Task: estimate the ML-r2SCAN result for the interchange of one S atom and one Pt atom in PtS (R-3m, no. 166) (charge: 0).
Answer: energy to exchange two nearby atoms 3.44 eV